Formula, Symmetry, System, Theory, Occupied surface-state level above the bulk VBM [eV]
BeSi₂O₅, P2/c, (100) slab, ML-DFT (r2SCAN), 0.469